Estimated by a model fitted to DFT

TaIr₃(100)/Bi₄Ge₃O₁₂(100) was studied in ML-estimated r2SCAN+rVV10 (remark: this method failed a lab check: work of separation), where its work of separation equals 2 J/m^2. Within ML-estimated r2SCAN+rVV10, Cmcm CrB(010) on P63/mmc MnAs(10-10) is found to have a work of separation of 3 J/m^2. Hf₂N₂S(0001)/Li₂O(111) was studied in ML-estimated r2SCAN+rVV10, where its work of separation equals 0.4 J/m^2. Within ML-estimated r2SCAN+rVV10, Li(111)/WSi₂(001) is found to have a work of separation of 2.3 J/m^2. FeP₂(001)/monoclinic HfZrO₄(102) [ferroelectric hafnia (210)] was studied in ML-estimated r2SCAN+rVV10, where its work of separation equals 1.6 J/m^2. TlInSe₂(110)/trigonal La₂O₃(0001) was studied in ML-estimated r2SCAN+rVV10, where its work of separation equals 0.5 J/m^2. Within ML-estimated r2SCAN+rVV10, V₂GaC(0001)/Ti₃O(0001) is found to have a work of separation of 5.1 J/m^2. Within ML-estimated r2SCAN+rVV10, Li(111)/NbRuSb(110) (remark: this method failed a lab check: work of separation) is found to have a work of separation of 2 J/m^2.